Properties predicted by machine learning for real and hypothetical materials (not simulated directly).

full-Heusler Co2FeAl(110) contact on orthorhombic Te2SO7(010) / ML-r2SCAN+rVV10 with HSE06 band edges (remark: this method failed a lab check) / barrier height ΦBn: 1.2 eV
monoclinic Ni3Sn4(001) contact on cubic Sc2O3(100), fit 3 / ML-r2SCAN+rVV10 with HSE06 band edges (remark: this method failed a lab check) / barrier height ΦBn: 1.9 eV
hexagonal Co(10-11) contact on hexagonal SrIn2P2(0001) / ML-r2SCAN+rVV10 with HSE06 band edges (remark: this method failed a lab check) / barrier height ΦBn: 1.0 eV
hexagonal WC(10-10) contact on cubic ZnTe(110) / ML-r2SCAN+rVV10 with HSE06 band edges (remark: this method failed a lab check) / barrier height ΦBn: 0.9 eV
tetragonal MoSi2(001) contact on rhombohedral RbErS2(10-14) / ML-r2SCAN+rVV10 with HSE06 band edges (remark: this method failed a lab check; 4f levels left out) / barrier height ΦBn: 1.1 eV
orthorhombic CaAg(010) contact on trigonal Ge2Sb2Te5(0001) / ML-r2SCAN+rVV10 with HSE06 band edges (remark: this method failed a lab check) / barrier height ΦBn: -0.1 eV
hexagonal close-packed Lu(10-11) contact on monoclinic As2Te3(100) / ML-r2SCAN+rVV10 with HSE06 band edges (remark: this method failed a lab check) / barrier height ΦBn: 0.2 eV
Pm-3m YB6(110) on P-3m1 Sm2O3(0001), fit 2 / ML-r2SCAN+rVV10 with HSE06 band edges (remark: this method failed a lab check; 4f levels left out) / barrier height ΦBn: 1.9 eV
hexagonal Tb(10-10) contact on monoclinic MgV2O6(001) / ML-r2SCAN+rVV10 with HSE06 band edges (remark: this method failed a lab check; 4f levels left out) / barrier height ΦBn: 0.5 eV
cubic FeCo(110) contact on rhombohedral RbLaO2(10-11) / ML-r2SCAN+rVV10 with HSE06 band edges (remark: this method failed a lab check) / barrier height ΦBn: 2.2 eV
hexagonal TaB2(10-12) contact on tetragonal CuGaTe2(110) / ML-r2SCAN+rVV10 with HSE06 band edges (remark: this method failed a lab check) / barrier height ΦBn: 0.7 eV
body-centered cubic Ra(110) contact on γ-Ca2GeO4(100) / ML-r2SCAN+rVV10 with HSE06 band edges (remark: this method failed a lab check) / barrier height ΦBn: 0.4 eV
CaF2-type NiSi2(111) contact on rhombohedral ZnPtF6(01-12) / ML-r2SCAN+rVV10 with HSE06 band edges (remark: this method failed a lab check) / barrier height ΦBn: 1.2 eV
tetragonal TaO2(100) contact on α-Li2O(111) / ML-r2SCAN+rVV10 with HSE06 band edges (remark: this method failed a lab check) / barrier height ΦBn: 5.1 eV
hexagonal WN(0001) contact on trigonal GaPO4(0001) / ML-r2SCAN+rVV10 with HSE06 band edges (remark: this method failed a lab check) / barrier height ΦBn: 1.9 eV
hexagonal TaB2(10-11) contact on hexagonal GaN(10-10), fit 2 / ML-r2SCAN+rVV10 with HSE06 band edges (remark: this method failed a lab check) / barrier height ΦBn: 1.0 eV
hexagonal NbN(10-11) contact on monoclinic Cu2GeSe3(010) / ML-r2SCAN+rVV10 with HSE06 band edges (remark: this method failed a lab check) / barrier height ΦBn: 0.0 eV
cubic CoSi(110) contact on trigonal Ho2O2Se(0001) / ML-r2SCAN+rVV10 with HSE06 band edges (remark: this method failed a lab check; 4f levels left out) / barrier height ΦBn: 1.4 eV
cubic AuZn(110) contact on cubic SrF2(111) / ML-r2SCAN+rVV10 with HSE06 band edges (remark: this method failed a lab check) / barrier height ΦBn: 3.4 eV
cubic TiN(100) contact on tetragonal AlGaAs2(001) [zincblende (100)] / ML-r2SCAN+rVV10 with HSE06 band edges (remark: this method failed a lab check) / barrier height ΦBn: 0.9 eV
cubic ZrN(100) contact on triclinic Nb2Se9(001) / ML-r2SCAN+rVV10 with HSE06 band edges (remark: this method failed a lab check) / barrier height ΦBn: 0.7 eV
cubic SrMg(100) contact on cubic Si(110) / ML-r2SCAN+rVV10 with HSE06 band edges (remark: this method failed a lab check) / barrier height ΦBn: 0.5 eV
tetragonal TiGa3(001) contact on tetragonal Ga2AsP(100) [zincblende (110)] / ML-r2SCAN+rVV10 with HSE06 band edges (remark: this method failed a lab check) / barrier height ΦBn: 1.1 eV
hexagonal V2AlC(0001) contact on rhombohedral CuAlO2(01-12) / ML-r2SCAN+rVV10 with HSE06 band edges (remark: this method failed a lab check) / barrier height ΦBn: 1.5 eV
Im-3m Fe(100) on P-3m1 Pr2O2Se(0001) / ML-r2SCAN+rVV10 with HSE06 band edges (remark: this method failed a lab check; 4f levels left out) / barrier height ΦBn: 0.9 eV
cubic CoSi(100) contact on tetragonal PbTiO3(100) / ML-r2SCAN+rVV10 with HSE06 band edges (remark: this method failed a lab check) / barrier height ΦBn: 0.6 eV
trigonal Sb2Te(0001) contact on cubic GaP(111)B / ML-r2SCAN+rVV10 with HSE06 band edges (remark: this method failed a lab check) / barrier height ΦBn: 1.7 eV
cubic SrMg(110) contact on scheelite HfGeO4(112) / ML-r2SCAN+rVV10 with HSE06 band edges (remark: this method failed a lab check) / barrier height ΦBn: 1.8 eV
orthorhombic PtSi(011) contact on triclinic Te3SeO8(001) / ML-r2SCAN+rVV10 with HSE06 band edges (remark: this method failed a lab check) / barrier height ΦBn: 1.1 eV
Pm-3m MgPd(110) on I4/m Ba2CaWO6(112), fit 3 / ML-r2SCAN+rVV10 with HSE06 band edges (remark: this method failed a lab check) / barrier height ΦBn: 0.4 eV
I4/mmm In(110) on P-3m1 Ba3MgNb2O9(01-11) / ML-r2SCAN+rVV10 with HSE06 band edges (remark: this method failed a lab check) / barrier height ΦBn: 0.5 eV
cubic HfRu(100) contact on SiO2(110) [I-42d] / ML-r2SCAN+rVV10 with HSE06 band edges (remark: this method failed a lab check) / barrier height ΦBn: 2.6 eV